A fitted model's guesses for known or invented materials (not first-principles results)

| Formula | Symmetry | Case | Theory | Remark | Result |
|---|---|---|---|---|---|
| hexagonal Sc₄SnC₃ | No. 194 | - | ML-PBEsol | - | predicted band gap Eg 0.00 eV |
| Rb2Mg3O4 | C2/c | - | ML-r²SCAN | - | shear modulus 34.4 GPa |
| tetragonal LiGaHf₂N₄ | No. 87 | - | ML-r²SCAN | - | shear modulus 108 GPa |
| amorphous Al60Si32B8 oxynitride with 14% N | - | - | ML-r²SCAN | a learned potential made the glass | low-frequency dielectric constant 7.07 |
| tetragonal LuAgS₂ | No. 141 | - | ML-r2SCAN and r2SCAN+rVV10 | - | electronic part of the relative permittivity (εel) 7.34 |
| two-layer TaIrTe₃ | - | - | ML-r2SCAN+rVV10 | this method failed a lab check | work of separation 0.355 J/m^2 |
| orthorhombic Sr₂CaWN₄ | No. 70 | Ca vacancy (V_Ca) diffusion, ion charge: 2, path: the easiest | ML-r2SCAN on a learned potential's paths | - | migration barrier Em 2.44 eV |
| SiO₂ with a Ni₃Pt overlayer | - | - | ML-r²SCAN | a learned potential made the glass; this method failed a lab check | Φm,eff 4.51 eV |
| orthorhombic GaVO₄ | No. 63 | substitutional Mg impurity at the Ga site | ML-DD-RSH-CAM | further charges may be stable | charge-state transition level (+1/0) referenced to the VBM 1.09 eV |
| orthorhombic Sr₄CuAu₃ | No. 25 | - | ML-r²SCAN | - | shear modulus 18.2 GPa |
| Ba2SrBi2O6 | C2/m | (110) surface | ML-r²SCAN | - | ionization potential 4.11 eV |
| orthorhombic LaSc₃N₄ | No. 65 | - | ML-HSE06 | - | predicted band gap Eg 0.61 eV |
| NaNiPaS3 | P21/m | - | ML-r²SCAN | - | predicted band gap Eg 0.21 eV |
| triclinic Ce₃ZrO₈ | No. 1 | - | ML-r²SCAN | - | αV/3 at 300 K 9.0 ppm/°C |
| monoclinic K₆AlGe₄P₃O₁₆ | No. 14 | - | ML-r²SCAN | - | CBM effective mass 1.93 m0 |
| LiCoO2 | Pna21 | - | ML-r2SCAN+U | - | predicted band gap Eg 1.55 eV |